Estimates for ideal, clean interfaces

P63mc BeO(0001)B on F-43m CdTe(111)B | ML-estimated r²SCAN+rVV10 | work of separation: 0.6 J/m²
orthorhombic ScAlO₃ (100)/tetragonal InGaP₂ (112) [zincblende (110)] | ML-estimated r²SCAN+rVV10 | work of separation: 0.6 J/m²
fcc Pd (111)/fcc Pt (100) | ML-estimated r²SCAN+rVV10 | work of separation: 3.8 J/m²
hexagonal MgB₂ (10-11)/hexagonal Ti (10-11) | ML-estimated r²SCAN+rVV10 | work of separation: 4.1 J/m²
hexagonal Cr₂AlC (10-10)/tetragonal CdGeAs₂ (110) | ML-estimated r²SCAN+rVV10 (remark: this method failed a lab check: work of separation) | work of separation: 1.3 J/m²
cubic HoTe (100)/cubic ScPt₃ (110) | ML-estimated r²SCAN+rVV10 | work of separation: 2.8 J/m²
antiperovskite Na₃OCl (100)/rock-salt LiI (100) | ML-estimated r²SCAN+rVV10 | work of separation: 1.1 J/m²
orthorhombic perovskite-type LaInO₃ (001)–Co (0001) interface | ML-estimated r²SCAN+rVV10 (remark: this method failed a lab check: a work of adhesion's change between two substrates) | work of separation: 1.8 J/m²